# Learned estimates of DFT results (not first-principles results)

With ML-HSE06, we obtain for Te on the O site in C20H14O2 (No. 2) (remark: further charges may be stable) a (+/0) defect level above the top of the valence band of 0.45 eV.